According to ML-DFT-r2SCAN, MgGa2SeS3 in Ima2 has a T_D derived from the average phonon frequency of 417 K.

At the ML-r2SCAN+rVV10 level, Ca3Te2Se in P-3m1 shows a T_D derived from the average phonon frequency of 257 K.

According to ML-DFT-r2SCAN, ordered Hf0.5Ti0.5O2 in P2/c has a T_D derived from the average phonon frequency of 743 K.

According to ML-DFT-r2SCAN, CaZn2F8 in I422 has a T_D derived from the average phonon frequency of 472 K.